* cubic ScF3(100)/cubic BAs(100), lattice match 2: ML-r2SCAN+rVV10 (remark: this method failed a lab check) work per unit area to separate the interface into two free surfaces 0.57 J/m^2
* Pm-3m YZn(100) on Pnma SrRuO3(010): ML-r2SCAN+rVV10 (remark: this method failed a lab check) work per unit area to separate the interface into two free surfaces 5.92 J/m^2
* orthorhombic AlInN2(100) [wurtzite (11-20)]/SiO2(101) [I-42d]: ML-r2SCAN+rVV10 (remark: this method failed a lab check) work per unit area to separate the interface into two free surfaces 2.41 J/m^2
* rhombohedral Y2C(0001)/tetragonal W5Si3(100): ML-r2SCAN+rVV10 (remark: this method failed a lab check) work per unit area to separate the interface into two free surfaces 2.69 J/m^2
* monoclinic Li3TaO4(001)/cubic SrTiO3(100), lattice match 2: ML-r2SCAN+rVV10 (remark: this method failed a lab check) work per unit area to separate the interface into two free surfaces 1.86 J/m^2
* TaN(11-20) [P-6m2]/monoclinic PbTi3O7(001): ML-r2SCAN+rVV10 (remark: this method failed a lab check) work per unit area to separate the interface into two free surfaces 2.66 J/m^2
* β-Mo2N(100)/TiSi2-type RuAl2(001): ML-r2SCAN+rVV10 (remark: this method failed a lab check) work per unit area to separate the interface into two free surfaces 3.41 J/m^2
* hcp Tl(0001)/orthorhombic InSbS3(001): ML-r2SCAN+rVV10 (remark: this method failed a lab check) work per unit area to separate the interface into two free surfaces 0.38 J/m^2
* tetragonal BaNb4O6(001)/hexagonal InGaO3(10-12): ML-r2SCAN+rVV10 (remark: this method failed a lab check) work per unit area to separate the interface into two free surfaces 1.71 J/m^2
* orthorhombic TaVO5(101)/zinc-blende BeTe(110): ML-r2SCAN+rVV10 (remark: this method failed a lab check) work per unit area to separate the interface into two free surfaces 0.67 J/m^2
* hexagonal Al5C3N(0001)/cubic Mo3Ga(110): ML-r2SCAN+rVV10 (remark: this method failed a lab check) work per unit area to separate the interface into two free surfaces 2.73 J/m^2
* hexagonal PtSn(10-10)/α-AlAsO4(01-12): ML-r2SCAN+rVV10 (remark: this method failed a lab check) work per unit area to separate the interface into two free surfaces 0.95 J/m^2
* cubic Rb2O(100)/hexagonal PtSn(10-11): ML-r2SCAN+rVV10 (remark: this method failed a lab check) work per unit area to separate the interface into two free surfaces 0.93 J/m^2
* cubic V3Sn(100)/hexagonal Al5C3N(0001): ML-r2SCAN+rVV10 (remark: this method failed a lab check) work per unit area to separate the interface into two free surfaces 1.89 J/m^2
* tetragonal Ni3P(110)/tetragonal FeF2(001): ML-r2SCAN+rVV10 (remark: this method failed a lab check) work per unit area to separate the interface into two free surfaces 1.23 J/m^2
* Fddd TiSi2(001) on P42/mnm GeO2(100): ML-r2SCAN+rVV10 (remark: this method failed a lab check) work per unit area to separate the interface into two free surfaces 2.20 J/m^2
* fcc Al(111)/α-AlAsO4(01-12), lattice match 2: ML-r2SCAN+rVV10 (remark: this method failed a lab check) work per unit area to separate the interface into two free surfaces 1.62 J/m^2
* hexagonal GaN(10-10)/cubic BeS(110): ML-r2SCAN+rVV10 (remark: this method failed a lab check) work per unit area to separate the interface into two free surfaces 0.89 J/m^2
* rock-salt HoAs(100)/hexagonal MgTe(11-20): ML-r2SCAN+rVV10 (remark: this method failed a lab check) work per unit area to separate the interface into two free surfaces 0.57 J/m^2
* hexagonal Mg(0001)/orthorhombic BaSiO3(001): ML-r2SCAN+rVV10 (remark: this method failed a lab check) work per unit area to separate the interface into two free surfaces 0.51 J/m^2
* rhombohedral MgAl2Se4(0001)/cubic HfN(100): ML-r2SCAN+rVV10 (remark: this method failed a lab check) work per unit area to separate the interface into two free surfaces 0.71 J/m^2
* I41/amd Sn(100) on P21/c La2SiO5(100), fit 2: ML-r2SCAN+rVV10 (remark: this method failed a lab check) work per unit area to separate the interface into two free surfaces 0.67 J/m^2
* cubic RuAl(110)/α-Zn2SiO4(11-20): ML-r2SCAN+rVV10 (remark: this method failed a lab check) work per unit area to separate the interface into two free surfaces 1.69 J/m^2
* bcc Li(110)/oP10-CrB4(001): ML-r2SCAN+rVV10 (remark: this method failed a lab check) work per unit area to separate the interface into two free surfaces 2.65 J/m^2
* bcc Ta(111)/tetragonal Mo5Si3(100), lattice match 3: ML-r2SCAN+rVV10 (remark: this method failed a lab check) work per unit area to separate the interface into two free surfaces 5.01 J/m^2
* hexagonal MnSb(10-11)/tetragonal Nb3B2(100): ML-r2SCAN+rVV10 (remark: this method failed a lab check) work per unit area to separate the interface into two free surfaces 3.36 J/m^2
* rock-salt NaI(100)/rhombohedral B6As(01-12): ML-r2SCAN+rVV10 (remark: this method failed a lab check) work per unit area to separate the interface into two free surfaces 0.58 J/m^2
* tetragonal Sn(101)/cubic Dy2O3(110): ML-r2SCAN+rVV10 (remark: this method failed a lab check) work per unit area to separate the interface into two free surfaces 0.92 J/m^2
* rock-salt LiF(100)/rhombohedral RbPrSe2(10-11): ML-r2SCAN+rVV10 (remark: this method failed a lab check) work per unit area to separate the interface into two free surfaces 0.17 J/m^2
* tetragonal CuAlS2(110)/pyrite-type RuTe2(110): ML-r2SCAN+rVV10 (remark: this method failed a lab check) work per unit area to separate the interface into two free surfaces 0.70 J/m^2
* tetragonal NbO2(100)/rhombohedral CaCN2(01-12): ML-r2SCAN+rVV10 (remark: this method failed a lab check) work per unit area to separate the interface into two free surfaces 0.85 J/m^2
* cubic SrTiO3(100)/tetragonal Zn3P2(001): ML-r2SCAN+rVV10 (remark: this method failed a lab check) work per unit area to separate the interface into two free surfaces 0.95 J/m^2